Estimates, from a fitted model

# ML-estimated total thermal conductivity [W/(cm K)]; ML-estimated melting point T_m [K]; ML-estimated incompressibility [GPa]; ML-estimated Debye temperature [K]
Cs$_{2}$Hg$_{3}$O$_{10}$S$_{3}$: 0.0099 805 27.7 181
Zn0.95In0.05O: 0.174 1994 139 420
Li$_{0.92}$Ag$_{0.08}$InSe$_{2}$ (Pna2$_{1}$, #33): 0.0263 1143 35.2 217
Sr0.64Ca0.36F2: 0.0378 1578 72 406
CuO$_{4}$Tb$_{2}$ (I4/mmm, #139): 0.066 2023 147 388
HgS$_{8}$Sr$_{7}$: 0.0198 1865 55 281
Ca$_{0.5}$Yb$_{0.001}$F$_{2.5}$: 0.0199 446 20.1 257
AgEuSe2: 0.0097 1400 56 187